Q: What does ML-r2SCAN+U give for FrK2F3 (P-3m1) (at 300 K)?
A: The frequency below which heat is carried (90%) is 142 cm-1.

Task: estimate the ML-DFT-r2SCAN result for tetragonal LiGeBSe₄ (I4̄) (at T = 300 K).
Answer: frequency below which heat is carried (90%) 89 cm-1